Surrogate-model predictions

Compound & Functional & Remark & Result \\
\hline
I4/mmm In(110) on Fm-3m RbH(110) & estimated r2SCAN+rVV10 & this method failed a lab check: work of separation & work per unit area to separate the interface into two free surfaces 0.7 J m-2 \\
CoSi (111) [P2$_1$3] on top of ZrS$_2$ (0001) [P$\bar{3}$m1] & estimated r2SCAN+rVV10 & this method failed a lab check: work of separation & work per unit area to separate the interface into two free surfaces 1.8 J m-2 \\
IrO$_2$ (101) (rutile type) covered by Ru (0001) & estimated r2SCAN+rVV10 & this method has passed no lab check, and failed one on pairs that react & reversible work per unit area to separate the interface into two free surfaces 3.5 J m-2 \\
Ni$_3$N (0001) [P6$_3$22] on top of TiB$_2$ (10$\bar{1}$1) [P6/mmm] & estimated r2SCAN+rVV10 & - & work per unit area to separate the interface into two free surfaces 4.5 J m-2 \\
Ni$_3$Se$_2$ (01$\bar{1}$2) [R32] on top of InN (11$\bar{2}$0) [P6$_3$mc] & estimated r2SCAN+rVV10 & this method failed a lab check: work of separation & work per unit area to separate the interface into two free surfaces 0.8 J m-2 \\
LaTe (100) [Fm$\bar{3}$m] on top of LaAsTe (101) [Pnma] & estimated r2SCAN+rVV10 & this method failed a lab check: work of separation & work per unit area to separate the interface into two free surfaces 0.9 J m-2 \\
Cu$_2$HgGeS$_4$ (001) [I$\bar{4}$2m] on top of CaF$_2$ (110) [Fm$\bar{3}$m] & estimated r2SCAN+rVV10 & - & work per unit area to separate the interface into two free surfaces 0.4 J m-2 \\
Pmmn Ag3Sn(100) on I41/a CaWO4(101) & estimated r2SCAN+rVV10 & this method failed a lab check: work of separation & work per unit area to separate the interface into two free surfaces 0.5 J m-2 \\